# Predictions of a model fitted to DFT for possibly hypothetical materials

Calculations on Mg1 S2 Se6 Sr1 (No. 146) with ML-r²SCAN+rVV10 and r²SCAN yield an energy harvesting figure of merit in the optimum orientation of 0.64 GPa.
Calculations on Mg1 Mn3 Se4 (No. 115) with ML-r²SCAN+rVV10 and PBEsol+U yield an energy harvesting figure of merit in the optimum orientation of 0.49 GPa.
Calculations on Cr1 Mn1 Na3 O8 (No. 160) with ML-r²SCAN yield an energy harvesting figure of merit in the optimum orientation of 0.30 GPa.
Calculations on Mg8Te7S (P-43m) with ML-r²SCAN+rVV10 and r²SCAN yield an energy harvesting figure of merit in the optimum orientation of 0.55 GPa.
With ML-r²SCAN+rVV10 and r²SCAN, we obtain for Ge2SiS6 (Pna21) an energy harvesting figure of merit in the optimum orientation of 0.36 GPa.
With ML-r²SCAN, we obtain for Bi1 Ga1 Mg1 O7 Rh2 (No. 35) an energy harvesting figure of merit in the optimum orientation of 4.71 GPa.
With ML-r²SCAN, we obtain for K3Nb3O6(InO3)2 (P31m) an energy harvesting figure of merit in the optimum orientation of 8.70 GPa.
Calculations on As2 Ca2 Sn1 (No. 36) with ML-r²SCAN and PBEsol+U yield an energy harvesting figure of merit in the optimum orientation of 1.52 GPa.
With ML-r²SCAN, we obtain for Rh1 S1 Sc1 (No. 198) an energy harvesting figure of merit in the optimum orientation of 1.48 GPa.
Calculations on F12 Fe5 S2 (No. 1) with ML-r²SCAN+U and HSE06 yield an energy harvesting figure of merit in the optimum orientation of 1.52 GPa.
Calculations on Be1 O4 Sr3 (No. 25) with ML-r²SCAN yield an energy harvesting figure of merit in the optimum orientation of 5.25 GPa.
With ML-r²SCAN+rVV10 and r²SCAN, we obtain for Mg4TeSe2S (I-42m) an energy harvesting figure of merit in the optimum orientation of 1.04 GPa.